Estimates, from a fitted model

For each compound: ML-estimated average volume per atom [Å³]; ML-estimated room-temperature thermal conductivity [W/(m K)]; ML-estimated formation enthalpy [eV/atom]; ML-estimated compression modulus [GPa]
LiPbRh = 17.4, 21.2, -0.32, 79
K4Rb3Fe3Cl15 = 28, 1.21, -1.75, 16.8
CaCs2O7P2 = 16.7, 1.23, -2.85, 45.2
BrO6ReV = 16.5, 2.38, -1.70, 27.7
EuCu0.1Ag0.9Bi (P6_3/mmc) = 28, 1.24, -0.63, 41.3
LaMoO7Zn2 = 13.7, 1.58, -2.39, 76
Eu3O9RbZn4 = 13.9, 3.65, -2.50, 115
AlO7Si2Y = 11.5, 5.1, -3.45, 164
AsCs3Nb2S11 = 28, 0.77, -0.95, 16.8
Cu2Na2S4Ti = 19.5, 1.39, -1.10, 41.2
Ga2Zn11 = 15.6, 65, -0.05, 73
Br4Li3NO3Zn (Pnma) = 20, 0.99, -1.32, 20.0
NdPAu = 21, 2.52, -1.10, 99
CuNa2Pb2I2BrO2 = 25, 0.55, -1.19, 26.8
Br6Cs2Mo = 34, 0.67, -1.39, 12.2
EuSn4Au2 = 25, 12.2, -0.43, 65